amorphous In0.32La0.31Ga0.27Sn0.1O1.55; ML-r2SCAN+rVV10 (remark: a learned potential made the glass); ΔE_form: -2.45 eV per atom
Ga4SnO7 (Pmn21, #31), promethium substitutional on gallium (Pm_Ga); ML-r2SCAN with HSE06 band edges (remark: further charges may be stable; 4f levels left out); (0/+) defect level above the top of the valence band: 0.70 eV
Cs4Os2I5Br5F2 (P-1); ML-r2SCAN+rVV10; m_e*: 20.3 m_0
SiBa/a-Al2O3; ML-r²SCAN (remark: a learned potential made the glass; this method failed a lab check); WF_eff: 3.26 eV
Mg24HgZn7O32 (P4/mmm, #123); ML-HSEsol; formation enthalpy: -2.48 eV per atom
Mo2Tc2C (R-3m, #166), (0001) surface; ML-r²SCAN; work function: 4.80 eV
ZrTiAg2Pd2 (I4mm, #107); ML-r²SCAN; formation enthalpy: -0.40 eV per atom
BeF2(10-11) [P3121] on a BaHI(001) [P4/nmm] substrate; ML-r2SCAN+rVV10 (remark: this method failed a lab check); ideal work of separation (W_sep): 0.38 J/m^2
LiTiAl2S4 (C2/m); ML-r²SCAN; estimated band gap E_g: 0.09 eV
Ba3As6O6N8 (P-3, #147); ML-r²SCAN; formation enthalpy: -0.97 eV per atom
Bi2CdGeO6 (P21/c, #14); ML-r²SCAN (remark: without LO-TO splitting); highest Γ-point phonon frequency: 638 cm-1
amorphous C0.66H0.21In0.13 (ρ = 2.495 g/cm³); ML-r2SCAN+rVV10 (remark: a learned potential made the glass); modulus of elasticity in tension: 242 GPa
interface of InP with Al0.5Ga0.5As0.125Sb0.875, (001) orientation, at the in-plane lattice constant of InAs0.25P0.75; ML-HSE06 + spin-orbit coupling (remark: this method failed a lab check); valence band offset of InP with respect to Al0.5Ga0.5As0.125Sb0.875: -0.91 eV
ScBO3(10-11) [R-3c]/Mg2NF(101) [I41/amd] heterojunction; ML-r2SCAN+rVV10 with HSE06 band edges; valence band offset of ScBO3 with respect to Mg2NF: -2.78 eV
BaYMnS4 (P-1, #2), potassium substitutional on barium (K_Ba); ML-r2SCAN+rVV10 with HSE06 band edges (remark: further charges may be stable); (-/0) defect level above the top of the valence band: 0.35 eV
TiRu3O8 (Immm, #71); ML-r²SCAN; average linear thermal expansivity at T = 300 K: 4.8 10⁻⁶/K
Ta(110) [Im-3m] contact on BaWO4(001) [I41/a]; ML-r2SCAN+rVV10 with HSE06 band edges (remark: this method failed a lab check); E_c − E_F at the interface: 1.27 eV
Ni (nickel), isolated Ba solute atom; ML-r²SCAN; solution energy relative to the elemental solute: 5.00 eV
interface of K0.5Na0.5NbO3 with BiGa0.25Sc0.75O3, (001) orientation, at the in-plane lattice constant of KNbO3; an ML model of a dielectric-dependent hybrid + spin-orbit coupling (remark: this method failed a lab check); conduction band offset of BiGa0.25Sc0.75O3 with respect to K0.5Na0.5NbO3: 1.25 eV
W5Al2B4 (Immm, #71), (001) surface; ML-r²SCAN; γ_surf: 2.33 J/m^2
W(110) in contact with ZrSi(111) (FeB type); ML-r2SCAN+rVV10 (remark: this method failed a lab check); separation work: 4.22 J/m^2
interface of In0.4375Ga0.5625As0.0625P0.9375 with Al0.1875Ga0.8125As, (001) orientation, at the in-plane lattice constant of GaAs; ML-HSE06 + spin-orbit coupling (remark: this method failed a lab check); conduction band offset of Al0.1875Ga0.8125As with respect to In0.4375Ga0.5625As0.0625P0.9375: -0.04 eV
FeTaO4 (iron(III) tantalate) (I41/a, #88); ML-HSE; static dielectric constant ε_0: 42.1
Tl(0001) in contact with Ti-terminated Ti2SC(0001) (211 MAX type); ML-r2SCAN+rVV10 (remark: this method failed a lab check); separation work: 2.44 J/m^2
ZrTiMo2O8 (P21/m, #11); ML-r²SCAN; ion-clamped dielectric constant: 7.95
SrMg2Sb2 (P-3m1, #164); ML-r²SCAN (remark: without LO-TO splitting); highest Γ-point phonon frequency: 242 cm-1
TiRh3Al2 (P4/nmm); ML-r²SCAN; formation enthalpy: -1.06 eV per atom
TaSe3(10-2) [P21/m] on a ZnAs(001) [Pbca] substrate; ML-r2SCAN+rVV10 (remark: this method failed a lab check); ideal work of separation (W_sep): 0.35 J/m^2
amorphous Si81La12Fe7 oxynitride with 7% N; ML-r2SCAN with HSE06's shift (remark: a learned potential made the glass; this method failed a lab check); estimated band gap energy by the Tauc method: 5.45 eV
La2RhPd3As4 (P-4m2, #115); ML-r²SCAN; unscreened plasma frequency: 3.41 eV
copper containing dissolved iron at 650 kelvin; ML-r²SCAN; GB segregation free energy: -0.14 eV
CsAs2Se3 (Pnma, #62); ML-r2SCAN+rVV10; estimated band gap E_g: 1.56 eV